V4ZnGa (space group P4/mcc), (211) face by ML-r²SCAN → vacuum work function 4.26 eV
Dy3NiPd (space group C2/m), Ni and Dy on each other's sites, charge: 0 by ML-r²SCAN → E_f (close antisite pair) 2.90 eV
ThRh3 (space group Immm), (112) face by ML-r²SCAN → surface energy 1.77 J/m²
IrF3(10-14) on a Mg2GeO4(111) substrate by ML-r²SCAN+rVV10 with HSE06 band edges → VBO (film − the substrate) 2.15 eV
Ru4Nb13O44 (space group I-4) by ML-HSE06 → estimated electronic band gap 0.12 eV
a-Hf0.39Ba0.35Ti0.26O1.65 by ML-r²SCAN+rVV10 (remark: a learned potential made the glass) → energy of formation -3.51 eV per atom
KAsF6 (space group R-3m), C replacing As (CAs) by ML-r²SCAN with HSE06 band edges (remark: further charges may be stable) → (-/0) acceptor level above the valence band 4.09 eV
In3Na2Bi (space group P2_1/m) by ML-r²SCAN → E_f -0.21 eV per atom
ThNiSn(110) on a Ba3GeO(010) substrate by ML-r²SCAN+rVV10 with HSE06 band edges → VBO (film − the substrate) -0.07 eV
ZrNi gate on amorphous ZrO2 by ML-r²SCAN (remark: a learned potential made the glass; this method failed a lab check) → effective work function (EWF) 3.72 eV
KNdS2(0001) on a Si(110) substrate by ML-r²SCAN+rVV10 with HSE06 band edges (remark: 4f levels left out) → VBO (film − the substrate) 0.04 eV
1L HfSe2/Ta2Se interface by ML-r²SCAN+rVV10 → work per unit area to rigidly separate the interface 0.38 J/m²
LaMg2 (space group P6_3/mmc), (21-30) face by ML-r²SCAN → surface energy 0.89 J/m²
a-Si0.57Sr0.27Mg0.16O1.57 by ML-HSE06 (remark: a learned potential made the glass) → estimated bandgap energy with band tails included 5.42 eV
CaLa2O4·3H2O (space group P-1) by ML-r²SCAN+rVV10 → hole effective mass 3.6 m_0
Cs2LiInF6 (space group Fm-3m), (100) face by ML-r²SCAN → VBM depth below vacuum 7.02 eV